Approximate values from a learned model.

With ML-r2SCAN with HSE06's shift, we obtain for amorphous Al58Zr19Y15Ba8 oxide (remark: a learned potential made the glass; this method failed a lab check) an estimated Tauc gap of 5.60 eV.
Calculations on a (10-13)-oriented surface of Be<sub>4</sub>TeO<sub>7</sub> in P6<sub>3</sub>mc, #186 (from the bulk band edges) with ML-DFT-r2SCAN yield an ionization energy of 7.87 eV.
With ML-DFT-r2SCAN, we obtain for Na5WSbSe2S6 in Pm an incompressibility of 17.4 GPa.
With ML-r2SCAN+rVV10, we obtain for Ni(111) on Pt2Si(101) (ThH2 structure) (remark: this method failed a lab check) a W<sub>sep</sub> of 3.22 J/m^2.
With ML-r2SCAN+U and HSE06, we obtain for Al<sub>4</sub>Ta<sub>2</sub>O<sub>9</sub> (aluminum tantalum oxide) in P-3c1, #165 a high-frequency relative permittivity of 4.71.
With ML-HSE06 + spin-orbit coupling, we obtain for In0.1875Ga0.8125P/In0.875Ga0.125As on In0.5625Al0.4375Sb(001) (remark: this method failed a lab check) a valence band offset ΔE<sub>v</sub> (positive if lower in In<sub>0.875</sub>Ga<sub>0.125</sub>As) of 0.09 eV.
With ML-DFT-r2SCAN, we obtain for Nb3In on InGaAs2(001) an interfacial energy of 0.31 J/m^2.
Calculations on Sb<sub>3</sub>W deposited on amorphous HfO<sub>2</sub> with ML-DFT-r2SCAN (remark: a learned potential made the glass) yield an unrelaxed work of adhesion of 0.27 J/m^2.
Calculations on the (116) surface of ScAlSi2 in I-4m2 with ML-DFT-r2SCAN yield a WF of 4.19 eV.
With ML-r2SCAN+rVV10, we obtain for CdSe(110) (F-43m) grown on CuInSe<sub>2</sub>(110) (I-42d) (remark: this method failed a lab check) a W<sub>sep</sub> of 0.83 J/m^2.
Calculations on amorphous W69N31 oxide with ML-r2SCAN with HSE06's shift (remark: a learned potential made the glass; this method failed a lab check) yield an estimated Tauc gap of 3.80 eV.
Calculations on the (110) surface of LaMoO4 in Pnna with ML-DFT-r2SCAN yield a WF of 3.64 eV.
With ML-r2SCAN+rVV10, we obtain for 1L-Bi<sub>2</sub>Te<sub>3</sub>/RhTe<sub>2</sub> a rigid work of separation of 0.32 J/m^2.
With ML-DFT-r2SCAN, we obtain for a neutral missing Sn atom in intermetallic SnAg<sub>4</sub>Zn<sub>2</sub> in I4/mmm, #139 (μ_Sn at the Sn-rich limit) a ΔE<sub>f</sub> of 0.73 eV.
Calculations on F-43m ZnS(110) on Fd-3m C(100) with ML-r2SCAN+rVV10 with HSE06 band edges yield a valence band offset ΔE<sub>v</sub> (positive if lower in C) of -1.05 eV.
Calculations on P-3m1 CaMg2N2(0001) on Fm-3m Pt(100) with ML-r2SCAN+rVV10 (remark: this method failed a lab check) yield a W<sub>sep</sub> of 2.42 J/m^2.